Mn$_5$In$_3$B in P6$_3$/mcm by ML-r2SCAN => energy of formation -0.02 eV/atom
SrSn2O3 in C2/c, (111) surface, from the bulk band edges by ML-r2SCAN => ionization energy 4.29 eV
crystalline Hf$_3$TaN$_4$/a-ZrO$_2$ interface by ML-r2SCAN (remark: a learned potential made the glass; this method failed a lab check) => effective work function 4.08 eV
Al in Ta at 600 K by ML-r2SCAN => free energy of segregation to grain boundaries -0.62 eV
Co (cobalt metal) in Im$\bar{3}$m, isolated Ge solute atom by ML-r2SCAN => heat of solution from its element -0.39 eV
GeCdS$_3$ in P$\bar{3}$, temperature: 300 by ML-r2SCAN+rVV10 => mean lattice thermal conductivity with one isotope of each element at 300 K by the Boltzmann equation in r2SCAN 1.99 W/(m K)
MgBe$_4$Te$_5$ in R3m, antisite Be on the Te sublattice by ML-r2SCAN+rVV10 with HSE06 band edges (remark: further charges may be stable) => transition level above valence band (0/-1) 1.45 eV
Ni5Ga3 on InGaP2(001) by ML-r2SCAN with HSE06 band edges (remark: this method failed a lab check) => electron barrier 0.87 eV
monolayer ZrS3 on graphite by ML-r2SCAN+rVV10 => unrelaxed work of separation 0.32 J/m²
V2AlC on Ga2AsP(001) by ML-r2SCAN => interface energy 0.72 J/m²
tetragonal LaOBr(001) grown on trigonal Si$_3$N$_4$(10$\bar{1}$0) by ML-r2SCAN+rVV10 with HSE06 band edges => valence offset (film less substrate) -1.72 eV
BaCu$_2$Te$_2$(100) in Pnma, from the bulk band edges by ML-HSE06 => ionization energy 3.77 eV
ZnAl$_2$GeN$_4$ in Pmn2$_1$, temperature: 300 by ML-r2SCAN => mean lattice thermal conductivity with one isotope of each element at 300 K by the Boltzmann equation in r2SCAN 82 W/(m K)
La$_3$C$_2$(10$\bar{1}$7) in R$\bar{3}$m by ML-PBEsol => surface energy 0.61 J/m2
a-SiO$_2$/a-HfO$_2$ interface with Cs–Sn oxide interlayer (cation ratio 75:25) by ML-r2SCAN (remark: a learned potential made the glass; this method failed a lab check; the HfO2 is largely crystalline) => threshold shift -1.749 V
amorphous La$_{0.91}$Mg$_{0.09}$O$_{1.455}$ by ML-r2SCAN+rVV10 (remark: a learned potential made the glass) => Young's modulus 77 GPa
Ba3Zr3B4N7 in F-43m by ML-r2SCAN => mean linear thermal expansion at 300 K 7.1 ppm/K
Y$_2$PtCaBi$_2$(10$\bar{1}$1) in P$\bar{3}$m1 by ML-RPBE => adsorption energy of H by RPBE -0.42 eV
Pt(001) on ZrSiO$_4$(100) (zircon type) by ML-r2SCAN+rVV10 (remark: this method failed a lab check) => work of separation 1.07 J/m²
Ba$_4$MgAu$_5$(100) in P2$_1$/m by an ML model of the study of adsorption in HSE06+D4 (starting from r2SCAN+rVV10's structures) => adsorption energy of O by HSE06+D4 -1.53 eV
orthorhombic Co$_2$Si(001)/orthorhombic Ba$_2$ZnSb$_2$(010) junction by ML-r2SCAN+rVV10 (remark: this method failed a lab check) => work of separation 1.47 J/m²
BaMgAg$_2$Ga in Imm2 by ML-r2SCAN => shear modulus 15.0 GPa
amorphous Si51Ca49 oxynitride with 47% N by ML-r2SCAN (remark: a learned potential made the glass) => static dielectric constant 11.4
YN in Fm-3m by ML-r2SCAN => shear modulus 130 GPa
BeZn$_3$Se$_4$ in Amm2 by ML-r2SCAN+rVV10 => mean electron mass 0.166 m_e
Pd$_3$Sn/AlP(110) interface by ML-r2SCAN with HSE06 band edges (remark: this method failed a lab check) => electron barrier 0.82 eV
ordered Ge$_{0.4}$Si$_{0.6}$Se(001) in C2 by ML-r2SCAN => surface energy 0.15 J/m2
amorphous Si$_{0.4}$Sb$_{0.1}$S$_{0.5}$ by an ML model of a learned potential => density 2.27 g/cm³
Hf$_6$ZnGa$_8$ in R$\bar{3}$ by ML-r2SCAN => shear modulus 65 GPa
BaMnPF in P4/nmm, neutral vacancy on the Mn sublattice, manganese-rich environment by ML-r2SCAN => defect formation energy 2.79 eV
monolayer SnSe2 on Zn(0001) by ML-r2SCAN+rVV10 with HSE06 band edges (remark: this method failed a lab check) => electron barrier 0.05 eV
La$_{10}$Se$_{19}$ in P4$_2$/n, Si dopant on a Se site, in the growth environment that most promotes this defect by ML-r2SCAN+rVV10 with HSE06 band edges (remark: further charges may be stable) => formation energy with Fermi level in mid gap 1.94 eV